Rough figures, taken from calculations and perturbed at random.

Approximate r2SCAN ε(2+/0) − E_v for a carbon–indium defect pair (C_O–In_Hf) in monoclinic HfO₂ (No. 14) (remark: the host may rearrange around C_O–In_Hf(+2)): about 2.38 eV.
Next is a chlorine-for-oxygen substitution (Cl_O) in monoclinic ZrO₂ (No. 14), where approximate HSE06 puts the ε(1+/0) − E_v at about 4.84 eV.
Approximate PBE0 predicts the ε(3+/2+) − E_v for a boron–carbon defect pair (B_Al–C_N) in wurtzite AlN (No. 186) (remark: B_Al–C_N(+3) has rearranged away from the named sites) to be 1.63 eV.
For the ε(3−/4−) − E_v of a beryllium–vacancy defect pair (Be_Al–V_Al) in wurtzite AlN (remark: Be_Al–v_Al(-4) may not be converged; Be_Al–v_Al can rearrange into a lower defect), approximate r2SCAN yields about 3.0 eV.
